Formula  Theory  Remark  Work of separation [J m⁻²]
P63/mmc Hf(0001) on P4/mmm MnAl(001)  ML-r²SCAN+rVV10  this method failed a lab check  4.09
Cmcm Zr3AlN(001) on Fm-3m CaO(100)  ML-r²SCAN+rVV10  this method failed a lab check  1.09
film of NdSF(001) on cubic LaAlO3(100)  ML-r²SCAN+rVV10  this method failed a lab check  1.18
Ama2 Sr2SnS4(010) on P-4m2 InGaSb2(001) [zincblende (100)]  ML-r²SCAN+rVV10  this method failed a lab check  0.64
film of TiN(100) on CuBS2(101)  ML-r²SCAN+rVV10  this method failed a lab check  1.07
Fm-3m NaCl(100) on F-43m ScRuBi(110)  ML-r²SCAN+rVV10  this method failed a lab check  0.46
film of SnO2(110) on Cu(100), coincidence cell 3  ML-r²SCAN+rVV10  this method failed a lab check  1.77
film of AgBr(100) on CsAu(110)  ML-r²SCAN+rVV10  this method failed a lab check  0.67
film of Sb2Te(0001) on Cs2PtC2(10-10)  ML-r²SCAN+rVV10  this method failed a lab check  0.32
film of C-type Pr2O3(100) on SrF2(111), coincidence cell 2  ML-r²SCAN+rVV10  this method failed a lab check  0.79
film of TiAl(110) on TiSi2(010) [Cmcm]  ML-r²SCAN+rVV10  this method failed a lab check  3.81
Pm-3n W(100) on Fm-3m Co2MnSn(100)  ML-r²SCAN+rVV10  this method failed a lab check  6.17
film of PtGe2(010) on InBO3(10-14)  ML-r²SCAN+rVV10  this method failed a lab check  1.01
film of cubic GeTe(100) on PbCl2(100)  ML-r²SCAN+rVV10  this method failed a lab check  0.30
film of SrO(100) on Hf(0001)  ML-r²SCAN+rVV10  this method failed a lab check  1.55
film of TmIn3(100) on Ba3V2O8(01-12)  ML-r²SCAN+rVV10  this method failed a lab check  0.97